interface of In₀.₄₃₇₅Ga₀.₅₆₂₅Sb with In₀.₆₂₅Al₀.₃₇₅Sb on a (001) GaSb substrate by ML-HSE06+SOC (remark: this method failed a lab check) → barrier height for electrons going from In₀.₄₃₇₅Ga₀.₅₆₂₅Sb to In₀.₆₂₅Al₀.₃₇₅Sb 0.39 eV
interface of Al₀.₇₅Ga₀.₂₅As₀.₅P₀.₅ with Ge on a (001) Si substrate by ML-HSE06+SOC (remark: this method failed a lab check) → barrier height for electrons going from Al₀.₇₅Ga₀.₂₅As₀.₅P₀.₅ to Ge 0.26 eV
Hg0.3125Zn0.6875S0.75Se0.25/AlP on GaAs(001) by ML-HSE06+SOC (remark: this method failed a lab check) → barrier height for electrons going from Hg₀.₃₁₂₅Zn₀.₆₈₇₅S₀.₇₅Se₀.₂₅ to AlP 0.31 eV
interface of AlAs₀.₀₆₂₅P₀.₉₃₇₅ with GaP on a (001) GaAs substrate by ML-HSE06+SOC (remark: this method failed a lab check) → barrier height for electrons going from AlAs₀.₀₆₂₅P₀.₉₃₇₅ to GaP 0.32 eV
interface of GaAs₀.₃₇₅P₀.₆₂₅ with AlAs₀.₆₈₇₅Sb₀.₃₁₂₅ on a (001) InP substrate by ML-HSE06+SOC (remark: this method failed a lab check) → barrier height for electrons going from GaAs₀.₃₇₅P₀.₆₂₅ to AlAs₀.₆₈₇₅Sb₀.₃₁₂₅ 0.32 eV
interface of In₀.₁₂₅Ga₀.₈₇₅As with In₀.₃₁₂₅Al₀.₆₈₇₅As on a (110) Ge substrate by ML-HSE06+SOC (remark: this method failed a lab check) → barrier height for electrons going from In₀.₁₂₅Ga₀.₈₇₅As to In₀.₃₁₂₅Al₀.₆₈₇₅As 0.21 eV
interface of AlAs₀.₈₇₅Sb₀.₁₂₅ with GaAs₀.₆₂₅P₀.₃₇₅ on a (001) GaAs substrate by ML-HSE06+SOC (remark: this method failed a lab check) → barrier height for electrons going from AlAs₀.₈₇₅Sb₀.₁₂₅ to GaAs₀.₆₂₅P₀.₃₇₅ 0.17 eV
interface of ZnSe with In₀.₁₂₅Al₀.₁₂₅Ga₀.₇₅P on a (110) GaAs substrate by ML-HSE06+SOC (remark: this method failed a lab check) → barrier height for electrons going from ZnSe to In₀.₁₂₅Al₀.₁₂₅Ga₀.₇₅P 0.16 eV
interface of Zn₀.₈₇₅Mg₀.₁₂₅Se with In₀.₁₂₅Al₀.₇₅Ga₀.₁₂₅As₀.₈₇₅P₀.₁₂₅ on a (001) In₀.₂₅Al₀.₇₅As substrate by ML-HSE06+SOC (remark: this method failed a lab check) → barrier height for electrons going from Zn₀.₈₇₅Mg₀.₁₂₅Se to In₀.₁₂₅Al₀.₇₅Ga₀.₁₂₅As₀.₈₇₅P₀.₁₂₅ 0.21 eV
In0.6875Ga0.3125As0.875Sb0.125/In0.1875Ga0.8125Sb on GaSb(001) by ML-HSE06+SOC (remark: this method failed a lab check) → barrier height for electrons going from In₀.₆₈₇₅Ga₀.₃₁₂₅As₀.₈₇₅Sb₀.₁₂₅ to In₀.₁₈₇₅Ga₀.₈₁₂₅Sb 0.77 eV
interface of Al₀.₈₇₅Ga₀.₁₂₅As₀.₈₇₅P₀.₁₂₅ with GaAs₀.₁₈₇₅P₀.₈₁₂₅ on a (001) GaSb substrate by ML-HSE06+SOC (remark: this method failed a lab check) → barrier height for electrons going from Al₀.₈₇₅Ga₀.₁₂₅As₀.₈₇₅P₀.₁₂₅ to GaAs₀.₁₈₇₅P₀.₈₁₂₅ -0.31 eV
interface of In₀.₁₈₇₅Al₀.₈₁₂₅As₀.₀₆₂₅P₀.₉₃₇₅ with In₀.₆₂₅Ga₀.₃₇₅P on a (001) AlAs substrate by ML-HSE06+SOC (remark: this method failed a lab check) → barrier height for electrons going from In₀.₁₈₇₅Al₀.₈₁₂₅As₀.₀₆₂₅P₀.₉₃₇₅ to In₀.₆₂₅Ga₀.₃₇₅P 0.11 eV